InAlAs (In fraction 0.5625)/InAlAs (In fraction 0.375), coherently strained to (001)-oriented GaSb; ML-HSE06 + spin-orbit coupling (remark: this method failed a lab check); valence band discontinuity ΔEv (positive if higher in In0.5625Al0.4375As) 0.00 eV
AgAl5Se8 (C2, No. 5); ML-hybrid DFT (HSE06); predicted band gap 2.25 eV
P63/mmc CaIn2P2(0001) on F-43m InP(110); ML-r2SCAN+rVV10 with HSE06 band edges; valence band discontinuity ΔEv (positive if higher in CaIn2P2) 0.86 eV
a-HfSiO4 covered by Pt3Ba; ML-DFT (r2SCAN) (remark: a learned potential made the glass; this method failed a lab check); effective metal work function 3.86 eV